Estimates from a network trained on simulations for known or invented materials (not first-principles results).

We ran ML-DFT-HSE06 on AsSi3N3 (#61) and found that its predicted band gap E_g is 3.41 eV.